Machine-learning estimates, not calculations

With ML-predicted r2SCAN+rVV10, we obtain for face-centered cubic Pd(111) on a hexagonal Na3As(0001) substrate (remark: this method failed a lab check: work of separation) a work of separation W_sep of 1.4 J m-2.
Calculations on cubic YbHg(110) on a CrB-type TaB(010) substrate with ML-predicted r2SCAN+rVV10 yield a work of separation W_sep of 2.9 J m-2.
Calculations on P-421c Pd4S(100) on Pnma GdScO3(110) with ML-predicted r2SCAN+rVV10 (remark: this method failed a lab check: work of separation) yield a work of separation W_sep of 1.7 J m-2.
With ML-predicted r2SCAN+rVV10, we obtain for tetragonal TiGa3(101) on an orthorhombic Fe3Al2Si4(001) substrate a work of separation W_sep of 3.2 J m-2.
With ML-predicted r2SCAN+rVV10, we obtain for cubic RhSi(111) on a cubic Co2MnSi(111) substrate a work of separation W_sep of 4.8 J m-2.
With ML-predicted r2SCAN+rVV10, we obtain for bct In(101) on a rhombohedral Sr2NI(0001) substrate (remark: this method failed a lab check: work of separation) a work of separation W_sep of 0.3 J m-2.
With ML-predicted r2SCAN+rVV10, we obtain for P-31m Ta2N(11-2-1) on P-3m1 MgI2(0001) (remark: this method failed a lab check: work of separation) a work of separation W_sep of 0.3 J m-2.
With ML-predicted r2SCAN+rVV10, we obtain for rhombohedral Y2C(0001) on a rhombohedral KPrS2(10-14) substrate (remark: this method failed a lab check: work of separation) a work of separation W_sep of 1 J m-2.
Calculations on hexagonal MoP(10-11) on an orthorhombic TiGe2(010) substrate with ML-predicted r2SCAN+rVV10 yield a work of separation W_sep of 3 J m-2.
Calculations on Fm-3m ThSe(100) on Pm-3m ZrRh3(110) with ML-predicted r2SCAN+rVV10 yield a work of separation W_sep of 3.4 J m-2.
Calculations on CuAu(101) on KCl(001) (rock salt structure) with ML-predicted r2SCAN+rVV10 (remark: this method failed a lab check: a work of adhesion's change between two substrates) yield a work of separation W_sep of 0.4 J m-2.
With ML-predicted r2SCAN+rVV10, we obtain for the β-YF3-structured YF3(001)–La(111) interface (remark: this method failed a lab check: a work of adhesion's change between two substrates) a work of separation W_sep of 1.1 J m-2.
Calculations on Fd-3m PrPt2(110) on P-421c Pd4S(100) with ML-predicted r2SCAN+rVV10 yield a work of separation W_sep of 3.3 J m-2.
With ML-predicted r2SCAN+rVV10, we obtain for B2 YbIn(100) on a cubic SrHg(100) substrate a work of separation W_sep of 1.7 J m-2.
Calculations on P6/mmm HfB2(0001) on Pnma MoGe2(100) with ML-predicted r2SCAN+rVV10 yield a work of separation W_sep of 4.2 J m-2.
Calculations on the TiSi2(010) (C54 type)–Ca(111) interface with ML-predicted r2SCAN+rVV10 (remark: this method has passed no lab check, and failed one on pairs that react) yield a work of separation W_sep of 2 J m-2.
Calculations on P-3m1 La2O3(0001) on Fm-3m KBr(100) with ML-predicted r2SCAN+rVV10 yield a work of separation W_sep of 0.3 J m-2.
With ML-predicted r2SCAN+rVV10, we obtain for CrSi2-type NbGe2(0001) on a cubic InP(111)B substrate (remark: this method failed a lab check: work of separation) a work of separation W_sep of 1.8 J m-2.
Calculations on tetragonal Fe2B(001) on an orthorhombic NiGe(001) substrate with ML-predicted r2SCAN+rVV10 yield a work of separation W_sep of 3.4 J m-2.
Calculations on NaCl-type InTe(100) on a D8m W5Si3(100) substrate with ML-predicted r2SCAN+rVV10 yield a work of separation W_sep of 1.6 J m-2.
Calculations on P-6m2 MoC(10-10) on Pnma GeSe(100) with ML-predicted r2SCAN+rVV10 (remark: this method failed a lab check: work of separation) yield a work of separation W_sep of 1.2 J m-2.
Calculations on Fm-3m Co2MnGa(110) on I-43d Y2C3(110) with ML-predicted r2SCAN+rVV10 yield a work of separation W_sep of 2.7 J m-2.
Calculations on cubic HoTl(100) on a cubic CoAl(100) substrate with ML-predicted r2SCAN+rVV10 yield a work of separation W_sep of 4.1 J m-2.
Calculations on CsCl-type ErMg(110) on an orthorhombic Ni2Si(100) substrate with ML-predicted r2SCAN+rVV10 yield a work of separation W_sep of 3.7 J m-2.
With ML-predicted r2SCAN+rVV10, we obtain for tetragonal HfSiS(001) on a eulytine-type Bi4Ge3O12(100) substrate (remark: this method failed a lab check: work of separation) a work of separation W_sep of 0.6 J m-2.
Calculations on orthorhombic CaAg(010) on a rhombohedral NiS(10-11) substrate with ML-predicted r2SCAN+rVV10 yield a work of separation W_sep of 2.5 J m-2.
With ML-predicted r2SCAN+rVV10, we obtain for P63mc ZnO(11-20) on Pm-3m KMgH3(110) a work of separation W_sep of 1.3 J m-2.
With ML-predicted r2SCAN+rVV10, we obtain for Au(111) on CaO(001) (rock salt structure) (remark: this method failed a lab check: a work of adhesion's change between two substrates) a work of separation W_sep of 0.8 J m-2.
With ML-predicted r2SCAN+rVV10, we obtain for orthorhombic Ni3B(011) on an orthorhombic Sr2PdO3(001) substrate (remark: this method failed a lab check: work of separation) a work of separation W_sep of 1.8 J m-2.
With ML-predicted r2SCAN+rVV10, we obtain for Pm-3m CoAl(110) on P4/mmm TaRu(101) a work of separation W_sep of 4.7 J m-2.
With ML-predicted r2SCAN+rVV10, we obtain for orthorhombic MoGe2(001) on a tetragonal BPO4(100) substrate (remark: this method failed a lab check: work of separation) a work of separation W_sep of 0.5 J m-2.
Calculations on CrSi2-type TaGe2(10-10) on a monoclinic MgWO4(010) substrate with ML-predicted r2SCAN+rVV10 (remark: this method failed a lab check: work of separation) yield a work of separation W_sep of 1.2 J m-2.